Neural-network predictions for materials that may not exist (not first-principles results)

ML-DFT-r2SCAN run on CaAg3In2 intermetallic (Cmmm, No. 65) finished: lowest plasma frequency = 5.2 eV